Within ML-r²SCAN+rVV10, Li₄ZrSe₄ (space group P2₁/c) is found to have an E_form (SOC) of -1.43 eV atom⁻¹.
SbO(PO4) (space group Fddd) was studied in ML-DFT-r2SCAN, where its E_form (SOC) equals -1.89 eV atom⁻¹.